These calculated values have been blurred a little, so none is exact

{"compound": "monoclinic HfO2", "space_group": "P21/c", "system": "complex of zirconium replacing hafnium and strontium replacing hafnium", "method": "approximate DFT-HSE06", "remark": "the host may rearrange around Sr_Hf–Zr_Hf(+2); the host may rearrange around Sr_Hf–Zr_Hf(+1)", "trap level Et − Ev (+2/+1) [eV]": 0.01}